AlTlCl₀.₀₃F₃.₉₇ has an ML-estimated forbidden gap that is 6.0 electronvolts.
rhombohedral SrGeAu₀.₄₈F₅.₅₂ (R3̄m) has an ML-estimated forbidden gap that is 5.2 electronvolts.
CsAlS₂ has an ML-estimated forbidden gap that is 5.5 electronvolts.
Ga₀.₁Cu₀.₅₅Ge₀.₉S₂ has an ML-estimated forbidden gap that is 1.7 electronvolts.